ML-r2SCAN with HSE06 band edges gives the YNi/Ge (001) contact (remark: this method failed a lab check) an electron Schottky barrier of 0.31 eV. ML-r2SCAN with HSE06 band edges predicts that FeB4 on c-BN(001) (remark: this method failed a lab check) has an electron Schottky barrier of 2.92 eV. ML-r2SCAN with HSE06 band edges gives the Ta3B4/BAs (001) contact (remark: this method failed a lab check) an electron Schottky barrier of 1.30 eV. ML-r2SCAN with HSE06 band edges gives the Zr3Au/AlGaN2 (10-10) contact (remark: this method failed a lab check) an electron Schottky barrier of 1.55 eV. ML-r2SCAN with HSE06 band edges predicts that the Mo3Si/diamond (110) contact (remark: this method failed a lab check) has an electron Schottky barrier of 4.34 eV. ML-r2SCAN with HSE06 band edges predicts that the Ru/GaN (000-1) contact (remark: this method failed a lab check) has an electron Schottky barrier of 1.31 eV. ML-r2SCAN with HSE06 band edges predicts that the RuZn3/AlAs (110) contact (remark: this method failed a lab check) has an electron Schottky barrier of 0.87 eV. ML-r2SCAN with HSE06 band edges gives YPt3 on β-Ga2O3(001) (remark: this method failed a lab check) an electron Schottky barrier of 0.31 eV. ML-r2SCAN with HSE06 band edges predicts that the Bi/AlN (0001) contact (remark: this method failed a lab check) has an electron Schottky barrier of 2.04 eV. ML-r2SCAN with HSE06 band edges predicts that the RhBi/Si (110) contact, with segregated N (remark: this method failed a lab check) has an electron Schottky barrier of 0.64 eV. ML-r2SCAN with HSE06 band edges predicts that the NbS/GaN (0001) contact (remark: this method failed a lab check) has an electron Schottky barrier of 0.08 eV. ML-r2SCAN with HSE06 band edges predicts that Ru2B3 on GaAs(001) (remark: this method failed a lab check) has an electron Schottky barrier of 0.59 eV. ML-r2SCAN with HSE06 band edges gives YCu2 on 3C-SiC(110) (remark: this method failed a lab check) an electron Schottky barrier of 0.72 eV. ML-r2SCAN with HSE06 band edges gives the Nb/β-Ga2O3 (100) contact (remark: this method failed a lab check) an electron Schottky barrier of 0.23 eV. ML-r2SCAN with HSE06 band edges predicts that the VZn3/O-terminated diamond (001) contact (remark: this method failed a lab check) has an electron Schottky barrier of 3.21 eV. ML-r2SCAN with HSE06 band edges predicts that the ZrIr2/AlAs (001) contact (remark: this method failed a lab check) has an electron Schottky barrier of 0.71 eV.